Surrogate-model predictions

ML-estimated r²SCAN+rVV10 predicts that Ta₅B₆(010) on top of monoclinic HfO₂(111̄) (remark: this method failed a lab check: work of separation) has a work of separation of 1.9 J/m^2. ML-estimated r²SCAN+rVV10 gives PrOBr(001) on top of KH(110) a work of separation of 0.2 J/m^2. ML-estimated r²SCAN+rVV10 predicts that Er(0001) on top of ZnRh₂O₄(110) (remark: this method failed a lab check: work of separation) has a work of separation of 5.8 J/m^2. ML-estimated r²SCAN+rVV10 gives LaMg₃(111) on top of NiSi₂(110) a work of separation of 2.4 J/m^2. ML-estimated r²SCAN+rVV10 predicts that La₄O₄Se₃(100) on top of BiSe₂(101̄) has a work of separation of 0.8 J/m^2. ML-estimated r²SCAN+rVV10 gives Li(100) on top of ZnTiO₃(101̄4) (remark: this method failed a lab check: work of separation) a work of separation of 1.7 J/m^2. ML-estimated r²SCAN+rVV10 gives VB(010) on top of Cu₃AsS₄(110) (remark: this method failed a lab check: work of separation) a work of separation of 2.9 J/m^2. ML-estimated r²SCAN+rVV10 gives Zr₅Si₃(0001) on top of ScPt(111) a work of separation of 3.9 J/m^2. ML-estimated r²SCAN+rVV10 predicts that an Al₃Sc(111)/MgB-terminated MgB₂(101̄4) (aluminium diboride type) stack (remark: this method has passed no lab check, and failed one on pairs that react) has a work of separation of 2.2 J/m^2. ML-estimated r²SCAN+rVV10 gives ThN(111) on top of HgI₂(001) (remark: this method failed a lab check: work of separation) a work of separation of 2.2 J/m^2. ML-estimated r²SCAN+rVV10 predicts that Pnma PtSi(100) on Fm-3m NbC(100) has a work of separation of 2.4 J/m^2. ML-estimated r²SCAN+rVV10 gives Fd-3m LaNi2(111) on R-3m Sr3P2O8(0001) (remark: this method failed a lab check: work of separation) a work of separation of 1.2 J/m^2. ML-estimated r²SCAN+rVV10 gives CdTe(100) on top of Ag₂SiS₃(001) a work of separation of 0.6 J/m^2. ML-estimated r²SCAN+rVV10 predicts that Ti₃AlC(110) on top of PdGa(100) has a work of separation of 3.5 J/m^2. ML-estimated r²SCAN+rVV10 predicts that Mn₂Au(110) on top of RuB₂(110) has a work of separation of 3.2 J/m^2. ML-estimated r²SCAN+rVV10 predicts that I4/mmm Y2BiO2(101) on Pnnm CuSe2(010) has a work of separation of 1.3 J/m^2. ML-estimated r²SCAN+rVV10 gives P212121 KAs(001) on I4/mmm Ca4Sb2O(001) a work of separation of 0.5 J/m^2. ML-estimated r²SCAN+rVV10 predicts that Fd-3m Lu2Sn2O7(110) on F-43m NbFeSb(110) has a work of separation of 1.5 J/m^2. ML-estimated r²SCAN+rVV10 gives CaTi₂O₄(021) on top of TaC(100) a work of separation of 2.6 J/m^2. ML-estimated r²SCAN+rVV10 gives I41/amd Sn(101) on Pnnm Ti2Se(010) a work of separation of 2.2 J/m^2. ML-estimated r²SCAN+rVV10 predicts that Pnnm CaBr2(010) on P42/m PdS(100) has a work of separation of 0.5 J/m^2. ML-estimated r²SCAN+rVV10 gives a Ta(110)/ReB₂(101̄0) (rhenium diboride type) stack (remark: this method has passed no lab check, and failed one on pairs that react) a work of separation of 6 J/m^2. ML-estimated r²SCAN+rVV10 predicts that Pm-3m RuAl(100) on R-3c Ni3C(11-23) has a work of separation of 4.8 J/m^2. ML-estimated r²SCAN+rVV10 predicts that Mo₃Ga(100) on top of TaAs(001) has a work of separation of 5.6 J/m^2. ML-estimated r²SCAN+rVV10 gives Fm-3m CoSi2(110) on P63/mmc Tc(10-11) a work of separation of 4.7 J/m^2. ML-estimated r²SCAN+rVV10 predicts that YbIn(100) on top of ScS(100) has a work of separation of 1.4 J/m^2. ML-estimated r²SCAN+rVV10 predicts that NiAl(110) on top of HfTe₂(0001) has a work of separation of 0.5 J/m^2. ML-estimated r²SCAN+rVV10 predicts that TeO₃(101̄1) on top of Sm₂O₂S(0001) has a work of separation of 2.3 J/m^2. ML-estimated r²SCAN+rVV10 gives AgInS₂(110) on top of CaMg₂Sb₂(0001) a work of separation of 0.9 J/m^2. ML-estimated r²SCAN+rVV10 predicts that V₂AlC(0001) on top of Ca₄Bi₂O(001) (remark: this method failed a lab check: work of separation) has a work of separation of 1.6 J/m^2. ML-estimated r²SCAN+rVV10 predicts that TiSe₂(0001) on top of ThTe(110) has a work of separation of 1.6 J/m^2. ML-estimated r²SCAN+rVV10 gives SrHg(110) on top of Ir(111) a work of separation of 2.9 J/m^2.